Estimates from a network trained on simulations for possibly hypothetical materials.

Compound  Symmetry  System  Method  Remark  Result
orthorhombic calcium metaborate (001)/orthorhombic AlGaN2 (100) [wurtzite (11-20)] interface, fit 2  -  -  ML-r2SCAN+rVV10  this method failed a lab check  separation work 1.08 J/m2
Ca2PtZn6 (0001) surface  R-3m, No. 166  -  ML-r2SCAN  -  work function φ 2.81 eV
copper aluminum disulfide  Pna21, No. 33  Si_Al  an ML model of the study of a defect (r2SCAN+rVV10, against HSE06's band edges)  further charges may be stable  defect formation energy for a midgap Fermi level, minimized over the allowed atomic chemical potentials 0.95 eV
CaGa4Pt3Y2  P-4m2, No. 115  -  ML-r2SCAN  -  modulus of rigidity 23.8 GPa
SrPd4As2  Cmmm  -  ML-r2SCAN  -  plasma frequency 4.32 eV
amorphous SiO2/HfO2 with an oxide layer of 75% Mg and 25% Tc  -  -  ML-r2SCAN  a learned potential made the glass; this method failed a lab check; the HfO2 is largely crystalline  threshold voltage shift -0.326 V
InNb6Rh8Sb2Ta3  P1, No. 1  -  ML-r2SCAN  -  bulk modulus 208 GPa
molybdenum (110)/molybdenum disilicide-type tungsten disilicide (101) interface  -  -  ML-r2SCAN+rVV10  this method failed a lab check  ideal work of separation (W_sep) 4.53 J/m2
AuMgTiZn  F-43m, No. 216  -  ML-r2SCAN  -  E_form -0.34 eV atom⁻¹
AuNb51Ti4  Amm2, No. 38  -  ML-r2SCAN  -  electrical resistivity at 300 K 54 μΩ·cm
gallium (010)/wurtzite-type zinc oxide (10−10) interface  -  -  ML-r2SCAN+rVV10 with HSE06 band edges  -  n-type Schottky barrier -0.09 eV
BaO8Si3 (110) surface  P42/m, No. 84  -  ML-r2SCAN+rVV10  -  valence band maximum below the vacuum level 5.28 eV
tin  Fd-3m, No. 227  platinum dissolved at low concentration  ML-r2SCAN  -  ΔH_sol (elemental solute reference) 0.07 eV
nickel disilicide (111)/1L germanium monosulfide junction  -  -  ML-r2SCAN+rVV10 with HSE06 band edges  this method failed a lab check  n-type Schottky barrier 1.12 eV
P3121 Se(10-10) on R-3m BaNiF6(11-20)  -  -  ML-r2SCAN+rVV10 with HSE06 band edges  -  band offset VBM(Se) − VBM(BaNiF6) 3.38 eV
amorphous Y71B16P13  -  -  ML-r2SCAN  a learned potential made the glass  E_form -0.38 eV atom⁻¹
Na18P11Sb9Tl3Y3  Cm, No. 8  -  ML-r2SCAN  -  E_form -0.61 eV atom⁻¹
Na2SrMnP2O8  P21/c  (010) surface  ML-r2SCAN+U  -  surface energy 0.72 J/m2
In5OsS4  Pca21, No. 29  -  ML-HSE06  -  estimated bandgap 0.39 eV
zinc selenide  P63mc, No. 186  Dy_Zn  ML-HSE06  further charges may be stable; 4f levels left out  transition level ε(+/0) measured from the VBM 2.46 eV
non-crystalline ZrAl (atomic ratio Zr:Al = 84:16)  -  -  ML-r2SCAN  a learned potential made the glass; the modulus is about 15% above a fully relaxed glass's  Young's modulus of elasticity 78 GPa
AgBBiNbPd9  P4/mmm, No. 123  -  ML-HSE06  -  estimated bandgap 0.00 eV
BiO(AsO4)  C2/c  -  ML-r2SCAN  -  bulk modulus 55 GPa
C6F6N4V2 (100) surface  P21/c, No. 14  -  ML-r2SCAN+rVV10  -  valence band maximum below the vacuum level 6.23 eV
glassy GeTeS (atomic ratio Ge:Te:S = 4:16:80)  -  -  an ML model of a learned potential  -  specific mass 2.84 g cm⁻³
KRuH2Cl8  P42/mcm  -  ML-r2SCAN+rVV10  -  me* 8.8 m₀
AsNb2O2  I4/mmm  -  ML-r2SCAN  -  plasma frequency 4.13 eV
tetragonal tantalum dioxide (110)/tetragonal bismuth oxyselenide (112) interface  -  -  ML-r2SCAN+rVV10  this method failed a lab check  separation work 1.19 J/m2
AlAuS2  R-3m, No. 166  V_Au^0, Au-rich regime  ML-r2SCAN+rVV10  -  defect formation enthalpy ΔHf 1.00 eV
non-crystalline CoAlP (atomic ratio Co:Al:P = 75:15:10)  -  -  ML-r2SCAN  a learned potential made the glass  E_form -0.11 eV atom⁻¹
Co2NaO4  P21/m, No. 11  -  ML-r2SCAN+U  -  mh* 3.4 m₀
Hf in Al at 400 K  -  -  ML-r2SCAN  -  free energy of grain boundary segregation -0.35 eV